formula; symmetry; functional; remark; result
Os3Sr on amorphous ZrO2; -; ML-r²SCAN; a learned potential made the glass; unrelaxed work of adhesion 2.3 J m-2
a-Si40Te60; -; ML-r2SCAN+D3; a learned potential made the glass; predicted bandgap energy with band tails omitted 1.4 eV
O in Ta at 550 K; -; ML-r²SCAN; -; Gibbs free energy of grain boundary segregation -1.4 eV
cubic Bi2In2O7; Fd-3m; ML-HSE; -; predicted band-gap energy 0.0 eV